compound, symmetry, functional, compression modulus [GPa]
Sb₂TeSe₂, R3m, ML-r2SCAN meta-GGA, 25